Estimated by a model fitted to DFT

monoclinic zirconia, zirconium divacancy (Vac_Zr–Vac_Zr)
functional: estimated HSE06 hybrid DFT
remark: shallow levels aren't counted
ε(2-/3-) − Ev: 2.15 eV

zinc blende GeSi, niobium-phosphorus pair (Nb_Ge–P_Ge), long-range-ordered alloy
functional: estimated HSE06 hybrid DFT
remark: shallow levels aren't counted
ε(2+/1+) − Ev: 0.43 eV

monoclinic hafnium oxide [#14], cadmium-nitrogen pair (Cd_Hf–N_O)
functional: ML-predicted HSE06 hybrid DFT
remark: shallow levels aren't counted
Ec − ε(1+/0): 3.56 eV

rutile SnO₂, pair made of rhenium substituting for tin and zinc substituting for tin
functional: estimated HSE06 hybrid DFT
E_bind for Re_Sn^{•••} + Zn_Sn′ → (Re_Sn–Zn_Sn)^{••} (positive if bound): 1.9 eV

4H-silicon carbide [#186], beryllium-nitrogen pair (Be_Si–N_i)
functional: ML-HSE06 hybrid DFT
E_bind for Fermi level at the valence band maximum (positive if bound): 3.29 eV

monoclinic gallium oxide, magnesium-tellurium pair (Mg_Ga–Te_O)
functional: ML-HSE06 hybrid DFT
E_bind for neutral defects (positive if bound): 1.33 eV

zinc blende gallium phosphide, chromium-fluorine pair (Cr_i–F_i)
functional: surrogate HSE06 hybrid DFT
E_bind for Cr_i^{•} + F_i^{×} → (Cr_i–F_i)^{•} (positive if bound): 1.11 eV

corundum (alumina), arsenic-tin pair (As_Al–Sn_Al)
functional: ML-HSE06 hybrid DFT
remark: shallow levels aren't counted
ε(3+/2+) − Ev: 3.27 eV

Si [Fd-3m], Pt migration by the interstitial mechanism, diamond-cubic, charge +1
functional: ML-estimated r2SCAN meta-GGA
migration barrier: 0.49 eV

IGZO [#10], aluminum-oxygen pair (Al_Ga–O_Zn), long-range-ordered alloy
functional: surrogate HSE06 hybrid DFT
remark: shallow levels aren't counted
ε(2+/1+) − Ev: 1.07 eV

orthorhombic yttrium fluoride [#62], Ta_i migration, +5 charge state
functional: estimated r2SCAN meta-GGA
migration barrier: 2.54 eV

h-boron nitride, silver-carbon pair (Ag_B–C_N)
functional: ML-estimated HSE06 hybrid DFT
remark: shallow levels aren't counted
ε(1-/2-) − Ev: 3.72 eV

beta-Si3N4 [P63/m], Cd on Si's site next to Mg on Si's site
functional: ML-HSE06 hybrid DFT
E_bind for neutral defects (positive if bound): 1.14 eV

α-quartz SiO2 [P3221], K on Si's site next to interstitial vanadium (V, which isn't a vacancy)
functional: surrogate HSE06 hybrid DFT
E_bind for K_Si^{×} + vanadium_i^{••} → (K_Si–vanadium_i)^{••} (positive if bound): 2.7 eV

CaF2 [Fm-3m], C on F's site next to interstitial Ca
functional: ML-estimated HSE06 hybrid DFT
E_bind for C_F′′ + Ca_i^{••} → (C_F–Ca_i)^{×} (positive if bound): 3.31 eV

hafnon (hafnium silicate), germanium-tungsten pair (Ge_Si–W_Si)
functional: surrogate HSE06 hybrid DFT
E_bind for Ge_Si′′ + W_Si′′ → (Ge_Si–W_Si)′′′′ (positive if bound): -0.66 eV

CuAu-I ordered InGaAs2 [P-4m2], La on Ga's site next to Nb on In's site, an ordered alloy
functional: estimated HSE06 hybrid DFT
E_bind for neutral defects (positive if bound): 0.14 eV

rhombohedral yttrium oxyfluoride [#166], Ru_i migration, neutral
functional: surrogate r2SCAN meta-GGA
migration barrier: 1.62 eV

wurtzite GaN [P63mc], Si on Ga's site next to interstitial Li
functional: estimated HSE06 hybrid DFT
E_bind for Fermi level in the middle of the gap (positive if bound): -0.5 eV

diamond-cubic germanium [#227], beryllium-hydrogen pair (Be_Ge–H_i)
functional: ML-estimated HSE06 hybrid DFT
E_bind for neutral defects (positive if bound): 1.79 eV

rock salt magnesium oxide [#225], diffusion of oxygen-site arsenic via oxygen vacancies, -1 charge state
functional: estimated r2SCAN meta-GGA
migration barrier: 4.71 eV

B3 aluminum arsenide, gallium-tin pair (Ga_Al–Sn_Al)
functional: surrogate HSE06 hybrid DFT
E_bind for neutral defects (positive if bound): 0.02 eV

c-indium oxide, oxygen-vacancy pair (O_In–Vac_In)
functional: ML-predicted HSE06 hybrid DFT
remark: shallow levels aren't counted
Ec − ε(1-/2-): 0.58 eV

zinc blende indium phosphide, scandium-yttrium pair (Sc_In–Y_In)
functional: ML-HSE06 hybrid DFT
E_bind for Fermi level in the middle of the gap (positive if bound): -0.01 eV

cubic Sc2O3 [Ia-3], Sr on Sc's site next to interstitial F
functional: surrogate HSE06 hybrid DFT
E_bind for Sr_Sc^{•} + F_i^{×} → (Sr_Sc–F_i)^{•} (positive if bound): 1.43 eV